intermetallic BaPd2 (Fd-3m) by ML-r2SCAN meta-GGA → electron-phonon resistivity at 300 K 29.9 μΩ-cm
largely disordered La electrode on a-ZrO2 by ML-r2SCAN meta-GGA (remark: a learned potential made the glass; this method failed a lab check) → WF_eff 3.56 eV
C8H10N4OS2 (P21) by ML-r2SCAN meta-GGA → r2SCAN-BTE orientationally averaged lattice thermal conductivity at 300 K in the isotopically pure limit 1.34 W/(m·K)
Y2C contact to InGaP2 (110) by ML-r2SCAN meta-GGA → specific interfacial energy -1.78 J/m2
Ba6Pt2Ag (P-31m) by ML-r2SCAN meta-GGA → plasma frequency 2.16 eV
amorphous Sr53Si33Al14 oxide by ML-r2SCAN meta-GGA (remark: a learned potential made the glass) → ΔE_form -3.19 eV per atom
hafnium palladium telluride Hf5Pd25Te8 (I4/m), (001) surface plane by ML-RPBE → H adsorption energy (RPBE) -0.06 eV
intermetallic Ag2Co5Ga9 (I4/mmm) by ML-r2SCAN meta-GGA → shear elastic modulus 53 GPa
Be3Se8Te2Zn3 (C2/c), Se_i by ML-HSE06 hybrid DFT (remark: further charges may be stable) → (+1/0) level relative to the valence band maximum 0.26 eV
MgIn contact to AlN (000-1) by ML-r2SCAN with HSE06 band edges (remark: this method failed a lab check) → n-type Schottky barrier 1.83 eV
In0.875Al0.125P/In0.6875Al0.3125As0.625P0.375 on GaAs(001) by ML-HSE06 + spin-orbit coupling (remark: this method failed a lab check) → band offset VBM(In0.875Al0.125P) − VBM(In0.6875Al0.3125As0.625P0.375) -0.28 eV
Ir3N19OF6 (P4mm) by ML-r2SCAN meta-GGA (remark: without LO-TO splitting) → top zone-centre optical mode 2372 cm-1
Mo2OSSi2 (Imm2), (001) surface plane by ML-RPBE → adsorption energy of CO calculated with the RPBE functional -0.39 eV
As4Ca4Cs6Te7 (P61) by ML-r2SCAN and r2SCAN+rVV10 → low-frequency dielectric constant 8.8
intermetallic BiCuPdTi3 (P212121) by ML-r2SCAN meta-GGA → shear elastic modulus 47.0 GPa
yttrium molybdenum oxide Y2Mo4O15 (P21/c), Ti_O by ML-HSE06 hybrid DFT (remark: further charges may be stable) → (0/-1) level relative to the valence band maximum 4.35 eV